## Ca₃ZnTe₄ (I4̄2m, no. 121), (102) surface plane
ML-RPBE results
ΔE_H₂O* (RPBE): -0.75 eV

## CuGeF₆ (P1̄, no. 2)
ML-r2SCAN+U results
predicted band gap: 2.59 eV

## amorphous Si₀.₆Bi₀.₄O₁.₈ on 4H-SiC
ML-r2SCAN with hybrid band edges results
remark: a learned potential made the glass; this method failed a lab check
CBO (Si₀.₆Bi₀.₄O₁.₈ minus 4H-SiC): 0.80 eV

## FeBrF₃ (P2₁, no. 4), temperature: 300 K
ML-r2SCAN+rVV10 results
lattice contribution to thermal conductivity in the isotopically pure limit: 1.63 W m⁻¹ K⁻¹

## Sr₃Zr₃C₆Br₆Cl₄O₁₅ (C2/c, no. 15)
ML-r2SCAN+rVV10 results
effective hole mass: 9.1 m_e

## SiTiScON glass (17.5 at.% Si, 13.9 at.% Ti, 4.3 at.% Sc, 54.7 at.% O and 9.7 at.% N)
an ML model of a learned potential results
volumetric mass density: 3.17 g/cm3

## Ba2NbWO6 (Fm-3m), Nb and W on each other's sites, charge: 0
ML-r2SCAN+U results
energy required to interchange two atoms on nearby lattice sites: 0.99 eV

## Nd₄SnOSe₆ (P6₃mc, no. 186), temperature: 300 K
ML-DFT-r2SCAN results
lattice contribution to thermal conductivity in the isotopically pure limit: 0.56 W m⁻¹ K⁻¹